Machine-learning estimates, not calculations

the tetragonal NbAs(101)/tetragonal Sn(101) interface was studied in ML-predicted r2SCAN+rVV10, where its interfacial work of separation equals 1.74 J/m².
the cubic Yb(100)/orthorhombic LaCrO3(001) interface was studied in ML-predicted r2SCAN+rVV10 (remark: this method failed a lab check: work of separation), where its interfacial work of separation equals 1.97 J/m².
the hexagonal AuSn(10-10)/hexagonal LiPd(0001) interface was studied in ML-predicted r2SCAN+rVV10, where its interfacial work of separation equals 2.02 J/m².
Within ML-predicted r2SCAN+rVV10, the interface between CuAu(101) and AlN(10−10) (wurtzite type) (remark: this method failed its lab check) is found to have an interfacial work of separation of 1.93 J/m².
Within ML-predicted r2SCAN+rVV10, the cubic SrCl2(111)/phase III KNO3(11-20) interface is found to have an interfacial work of separation of 0.28 J/m².
the bcc Nb(111)/β-TeO3(0001) interface was studied in ML-predicted r2SCAN+rVV10 (remark: this method failed a lab check: work of separation), where its interfacial work of separation equals 8.48 J/m².
Within ML-predicted r2SCAN+rVV10, Pd(111) on BaF2(111) (fluorite structure) (remark: this method failed a lab check: a work of adhesion's change between two substrates) is found to have an interfacial work of separation of 0.65 J/m².
the tetragonal AgAlS2(110)/orthorhombic ZnSiN2(100) interface was studied in ML-predicted r2SCAN+rVV10, where its interfacial work of separation equals 1.44 J/m².
Within ML-predicted r2SCAN+rVV10, the orthorhombic Y3Ge5(010)/tetragonal TaO2(110) interface is found to have an interfacial work of separation of 2.02 J/m².
Within ML-predicted r2SCAN+rVV10, the tetragonal GeO2(110)/cubic KTaO3(110) interface is found to have an interfacial work of separation of 0.61 J/m².
Within ML-predicted r2SCAN+rVV10, the B2 TiRe(110)/orthorhombic Zn2SnO4(100) [spinel (110)] interface (remark: this method failed a lab check: work of separation) is found to have an interfacial work of separation of 2.87 J/m².
Within ML-predicted r2SCAN+rVV10, the fcc Cu(110)/cubic CoSi(110) interface is found to have an interfacial work of separation of 3.34 J/m².